Machine-learning estimates, not calculations

Q: What does ML-r²SCAN+rVV10 give for C15 ZrW₂ (110) on top of tetragonal CdZnTe₂ (100) [zincblende (110)] (remark: this method failed a lab check: work of separation)?
A: The work of separation (WoS) is 2.27 J m⁻².

Task: estimate the ML-r²SCAN+rVV10 result for Pnma MoGe2(101) on Fm-3m Pt(111).
Answer: work of separation (WoS) 3.89 J m⁻²

Q: What does ML-r²SCAN+rVV10 give for hexagonal TaSi₂ (101̄0) on top of orthorhombic Ru₅Si₃ (010)?
A: The work of separation (WoS) is 4.67 J m⁻².

Q: What does ML-r²SCAN+rVV10 give for hexagonal YCu₅ (0001) on top of orthorhombic NbB (001)?
A: The work of separation (WoS) is 3.6 J m⁻².

Task: estimate the ML-r²SCAN+rVV10 result for orthorhombic PtGe (001) on top of tetragonal Si₃Ge (112) [diamond structure (110)] (remark: this method failed a lab check: work of separation).
Answer: work of separation (WoS) 2.76 J m⁻²

Task: estimate the ML-r²SCAN+rVV10 result for hexagonal MgB₂ (101̄1) on top of rock-salt KI (110) (remark: this method failed a lab check: work of separation).
Answer: work of separation (WoS) 0.35 J m⁻²

Task: estimate the ML-r²SCAN+rVV10 result for Fm-3m Rh(111) on Pm-3m KMgF3(100) (remark: this method failed a lab check: work of separation).
Answer: work of separation (WoS) 0.69 J m⁻²

Task: estimate the ML-r²SCAN+rVV10 result for Cmcm CrB(010) on Pm-3m Ti3AlN(100).
Answer: work of separation (WoS) 6.33 J m⁻²

Q: What does ML-r²SCAN+rVV10 give for Fd-3m MgCu2(100) on Pm-3m RuAl(100)?
A: The work of separation (WoS) is 3.95 J m⁻².

Q: What does ML-r²SCAN+rVV10 give for Ag(001) on Ta2C(0001) (anti-CdI2 structure) (remark: this method has passed no lab check, and failed one on pairs that react)?
A: The interfacial cleavage energy is 3.27 J m⁻².

Q: What does ML-r²SCAN+rVV10 give for rock-salt PaAs (100) on top of orthorhombic Sr₂SnS₄ (100) (remark: this method failed a lab check: work of separation)?
A: The work of separation (WoS) is 1.01 J m⁻².

Task: estimate the ML-r²SCAN+rVV10 result for Fm-3m Be2C(111) on I-42m Cu2CdSiTe4(103).
Answer: work of separation (WoS) 0.58 J m⁻²

Q: What does ML-r²SCAN+rVV10 give for I4/mmm In(101) on Pm-3m RuAl(111)?
A: The work of separation (WoS) is 3.57 J m⁻².

Q: What does ML-r²SCAN+rVV10 give for bcc Nb (100) on top of tetragonal SrNb₄O₆ (001)?
A: The work of separation (WoS) is 2.26 J m⁻².

Task: estimate the ML-r²SCAN+rVV10 result for cubic RuGe (100) on top of tetragonal Sr₄As₂O (001).
Answer: work of separation (WoS) 2.04 J m⁻²

Q: What does ML-r²SCAN+rVV10 give for Ti-terminated Ti₃SiC₂ (0001) (312 MAX type) with a Ru (0001) overlayer (remark: this method has passed no lab check, and failed one on pairs that react)?
A: The interfacial cleavage energy is 5.56 J m⁻².